Predictions of a model fitted to DFT for possibly hypothetical materials:

Calculations on a-Se-Sn (22 at.% Sn, balance Se) with ML-r2SCAN with HSE06's shift (remark: a learned potential made the glass; this method failed a lab check) yield an estimated Eg (Tauc) of 1.24 eV.
With ML-r2SCAN with HSE06's shift, we obtain for amorphous hafnium yttrium niobium oxide (Hf0.66Y0.24Nb0.1O1.93) (remark: a learned potential made the glass; this method failed a lab check) an estimated Eg (Tauc) of 4.59 eV.
With ML-r2SCAN with HSE06's shift, we obtain for a-Si-S-As-Sn (12 at.% S, 7 at.% As and 6 at.% Sn, balance Si) (remark: a learned potential made the glass; this method failed a lab check) an estimated Eg (Tauc) of 1.15 eV.
Calculations on amorphous Si78Zr18B4 oxynitride with 30% N with ML-r2SCAN with HSE06's shift (remark: a learned potential made the glass; this method failed a lab check) yield an estimated Eg (Tauc) of 4.15 eV.
With ML-r2SCAN with HSE06's shift, we obtain for a-Se-Hf-P-Ga (13 at.% Hf, 4 at.% P and 3 at.% Ga, balance Se) (remark: a learned potential made the glass; this method failed a lab check) an estimated Eg (Tauc) of 1.55 eV.
Calculations on amorphous Si80La14Ti6 oxide with ML-r2SCAN with HSE06's shift (remark: a learned potential made the glass; this method failed a lab check) yield an estimated Eg (Tauc) of 5.11 eV.
Calculations on amorphous silicon potassium phosphorus oxide (Si0.65K0.31P0.04O1.555) with ML-r2SCAN with HSE06's shift (remark: a learned potential made the glass; this method failed a lab check) yield an estimated Eg (Tauc) of 6.25 eV.
With ML-r2SCAN with HSE06's shift, we obtain for amorphous Si43B40Zr17 oxide (remark: a learned potential made the glass; this method failed a lab check) an estimated Eg (Tauc) of 6.04 eV.
Calculations on amorphous zirconium lanthanum hafnium oxide (Zr0.74La0.22Hf0.04O1.89) with ML-r2SCAN with HSE06's shift (remark: a learned potential made the glass; this method failed a lab check) yield an estimated Eg (Tauc) of 5.17 eV.
Calculations on a-Sb-Te-Si (38 at.% Te and 13 at.% Si, balance Sb) with ML-r2SCAN with HSE06's shift (remark: a learned potential made the glass; this method failed a lab check) yield an estimated Eg (Tauc) of 0.48 eV.
Calculations on amorphous gallium silicon boron strontium oxide (Ga0.51Si0.25B0.12Sr0.12O1.565) with ML-r2SCAN with HSE06's shift (remark: a learned potential made the glass; this method failed a lab check) yield an estimated Eg (Tauc) of 4.49 eV.
Calculations on amorphous Fe64Y36 oxide with ML-r2SCAN with HSE06's shift (remark: a learned potential made the glass; this method failed a lab check) yield an estimated Eg (Tauc) of 4.09 eV.
With ML-r2SCAN with HSE06's shift, we obtain for amorphous silicon boron aluminum oxide (Si0.74B0.21Al0.05O1.87) (remark: a learned potential made the glass; this method failed a lab check) an estimated Eg (Tauc) of 7.98 eV.
With ML-r2SCAN with HSE06's shift, we obtain for amorphous silicon bismuth oxide (Si0.72Bi0.28O1.86) (remark: a learned potential made the glass; this method failed a lab check) an estimated Eg (Tauc) of 4.60 eV.
With ML-r2SCAN with HSE06's shift, we obtain for amorphous zinc magnesium tungsten silicon oxide (Zn0.45Mg0.28W0.2Si0.07O1.47) (remark: a learned potential made the glass; this method failed a lab check) an estimated Eg (Tauc) of 4.11 eV.
With ML-r2SCAN with HSE06's shift, we obtain for a-Te-S-Nb-Se (28 at.% S, 12 at.% Nb and 4 at.% Se, balance Te) (remark: a learned potential made the glass; this method failed a lab check) an estimated Eg (Tauc) of 0.71 eV.
Calculations on amorphous tungsten barium oxide (W0.67Ba0.33O2.34) with ML-r2SCAN with HSE06's shift (remark: a learned potential made the glass; this method failed a lab check) yield an estimated Eg (Tauc) of 4.52 eV.
Calculations on amorphous titanium tantalum lead oxide (Ti0.64Ta0.32Pb0.04O2.12) with ML-r2SCAN with HSE06's shift (remark: a learned potential made the glass; this method failed a lab check) yield an estimated Eg (Tauc) of 4.09 eV.
With ML-r2SCAN with HSE06's shift, we obtain for a-S-Sb-Se-As (16 at.% Sb, 13 at.% Se and 8 at.% As, balance S) (remark: a learned potential made the glass; this method failed a lab check) an estimated Eg (Tauc) of 1.74 eV.
Calculations on amorphous tin zirconium zinc oxide (Sn0.72Zr0.21Zn0.07O1.93) with ML-r2SCAN with HSE06's shift (remark: a learned potential made the glass; this method failed a lab check) yield an estimated Eg (Tauc) of 2.92 eV.
With ML-r2SCAN with HSE06's shift, we obtain for amorphous aluminum titanium oxide (Al0.63Ti0.37O1.685) (remark: a learned potential made the glass; this method failed a lab check) an estimated Eg (Tauc) of 4.27 eV.
Calculations on a-La36.7W5.5O30.7N27.2 with ML-r2SCAN with HSE06's shift (remark: a learned potential made the glass; this method failed a lab check) yield an estimated Eg (Tauc) of 2.90 eV.
Calculations on amorphous In30S70 with ML-r2SCAN with HSE06's shift (remark: a learned potential made the glass; this method failed a lab check) yield an estimated Eg (Tauc) of 1.91 eV.
With ML-r2SCAN with HSE06's shift, we obtain for a-La24.8Al21.1O24.3N29.7 (remark: a learned potential made the glass; this method failed a lab check) an estimated Eg (Tauc) of 3.18 eV.
With ML-r2SCAN with HSE06's shift, we obtain for a-Te-Ge-S (15 at.% Ge and 8 at.% S, balance Te) (remark: a learned potential made the glass; this method failed a lab check) an estimated Eg (Tauc) of 0.63 eV.
Calculations on amorphous aluminum boron sodium titanium oxide (Al0.64B0.23Na0.09Ti0.04O1.43) with ML-r2SCAN with HSE06's shift (remark: a learned potential made the glass; this method failed a lab check) yield an estimated Eg (Tauc) of 4.45 eV.
With ML-r2SCAN with HSE06's shift, we obtain for amorphous S55P22Nb13La10 oxide (remark: a learned potential made the glass; this method failed a lab check) an estimated Eg (Tauc) of 4.47 eV.
With ML-r2SCAN with HSE06's shift, we obtain for amorphous Al76Si24 oxynitride with 50% N (remark: a learned potential made the glass; this method failed a lab check) an estimated Eg (Tauc) of 4.62 eV.
Calculations on amorphous Mo54B33Te7Ba6 oxide with ML-r2SCAN with HSE06's shift (remark: a learned potential made the glass; this method failed a lab check) yield an estimated Eg (Tauc) of 4.03 eV.
With ML-r2SCAN with HSE06's shift, we obtain for amorphous phosphorus aluminum silicon zirconium oxide (P0.33Al0.31Si0.21Zr0.15O2.01) (remark: a learned potential made the glass; this method failed a lab check) an estimated Eg (Tauc) of 5.94 eV.
With ML-r2SCAN with HSE06's shift, we obtain for amorphous silicon calcium boron titanium oxide (Si0.53Ca0.3B0.11Ti0.06O1.645) (remark: a learned potential made the glass; this method failed a lab check) an estimated Eg (Tauc) of 4.71 eV.
Calculations on amorphous Ta61Ga19Si13Zr7 oxide with ML-r2SCAN with HSE06's shift (remark: a learned potential made the glass; this method failed a lab check) yield an estimated Eg (Tauc) of 4.85 eV.